ML estimates for real and hypothetical materials (not calculations)

* BaSr$_{2}$Sb$_{2}$ in Pnma: ML-r²SCAN modulus of elasticity 33.7 GPa
* Ba$_{2}$P$_{2}$S$_{5}$ in Pca2$_{1}$: ML-r2SCAN+rVV10 modulus of elasticity 40.2 GPa
* CrIn$_{4}$Sb$_{7}$H$_{4}$S$_{16}$ in P-1: ML-r2SCAN+rVV10 modulus of elasticity 37.7 GPa
* CsScAc2As2Te2 in Pc: ML-r2SCAN+rVV10 modulus of elasticity 48.4 GPa
* La$_{2}$CuAl in R3m: ML-r2SCAN+rVV10 modulus of elasticity 51 GPa
* FeVSbO$_{6}$ in P4$_{2}$nm: ML-r2SCAN+U modulus of elasticity 292 GPa
* La$_{2}$Ta$_{2}$O$_{7}$ in Fd-3m: ML-r²SCAN modulus of elasticity 210 GPa
* BaTiPt2Te2 in P-3m1: ML-r²SCAN modulus of elasticity 63 GPa
* K$_{2}$Mg$_{3}$Sn$_{2}$S$_{8}$ in Aea2: ML-r2SCAN+rVV10 modulus of elasticity 34.5 GPa
* Mn2HfO6 in P-31m: ML-r2SCAN+U+rVV10 modulus of elasticity 323 GPa
* Nd$_{8}$S$_{9}$Se$_{3}$ in P3$_{2}$21: ML-r²SCAN modulus of elasticity 81 GPa
* Y$_{8}$RhTe$_{7}$ in Cmmm: ML-r²SCAN modulus of elasticity 84 GPa
* LaYAsS in R3m: ML-r2SCAN+rVV10 modulus of elasticity 129 GPa
* Rb$_{2}$TeSe$_{4}$ in C2/m: ML-r2SCAN+rVV10 modulus of elasticity 30.4 GPa
* Ta$_{2}$AlSi$_{2}$ in C2/m: ML-r²SCAN modulus of elasticity 264 GPa
* Y$_{2}$MnRhC in P4/mmm: ML-r²SCAN modulus of elasticity 148 GPa
* YNb$_{2}$Ru$_{2}$ in I4/mmm: ML-LDA modulus of elasticity 120 GPa
* Ba$_{2}$Ir in Cmcm: ML-r²SCAN modulus of elasticity 20.3 GPa
* Ce2Ru3In in R-3m: ML-r²SCAN modulus of elasticity 80 GPa
* Y$_{2}$Hg$_{11}$Pb$_{5}$ in P3m1: ML-r²SCAN modulus of elasticity 27.1 GPa
* Ta$_{7}$Fe$_{17}$Sn$_{8}$ in I4mm: ML-r²SCAN modulus of elasticity 197 GPa
* Mg$_{2}$BeZnSe$_{4}$ in Fmm2: ML-r2SCAN+rVV10 modulus of elasticity 66 GPa
* CaSr$_{14}$NiO$_{16}$ in Pmmm: ML-r2SCAN+U modulus of elasticity 156 GPa
* Ba$_{2}$(SbO$_{2}$)(SbO$_{3}$) in Pm: ML-r²SCAN modulus of elasticity 58 GPa